## TaPd12In3Si2 [P-4m2]
ML-r2SCAN results
Young's modulus: 151 GPa

## KH<sub>3</sub>As<sub>4</sub>O<sub>12</sub> [P1, no. 1]
ML-r2SCAN results
Young's modulus: 62 GPa